Estimates, from a fitted model

For each compound: ML-estimated energy gap [electron-volts]; ML-estimated atomic volume [Å³ per atom]; ML-estimated hardness [GPa]
TlYCs4O4 (Pbca, no. 61): 2.9 26.1 1.90
Sn0.08Pt0.92Pb2O4: 1.6 15.74 3.33
CdSeMo2O9: 3.4 14.03 3.75
Sc2TlAg3Hg2S7: 1.7 21.5 1.49
Ca2Ni5F14: 5.9 12.03 3.06
EuGa2Se3.2S0.8 (Fddd, no. 70): 2.3 25.5 2.35
Cs3SiH3O5: 5.6 16.98 1.98
LaN0.9As0.1: 1.0 19.59 7.9
Ce0.01La0.99Mg2H7Pd: 1.0 10.49 3.64
Pb0.76Sn0.24S: 0.9 25.7 0.72
Cs2Ge3(SbO5)2: 4.0 17.94 3.83
AsTeRh: 0.68 19.31 9.8
AlP(SO4)2: 6.8 12.77 4.88
NaLuSe2: 3.2 24.6 1.80
Cs2Ti0.09Sn0.91Br6: 2.4 35.7 0.76
NaOs3(IrO3)4: 0.62 10.91 13.7
K2Be3Sn2Te8: 1.1 31.2 1.70
Ag3NdB2O6: 2.8 13.06 4.20
Ba7B3I5O9: 4.7 25.0 2.52
Mn0.28Mg0.72SiN2: 4.4 11.07 15.0
Cu13Bi3Te9S2: 0.46 22.2 1.51
Hg2CN2Br1.98Cl0.02: 3.2 22.8 0.94
MgZn2Ge2O7 (P-42_1m, no. 113): 4.9 12.86 6.2
ZnGe0.9Si0.1As2: 1.2 22.4 6.8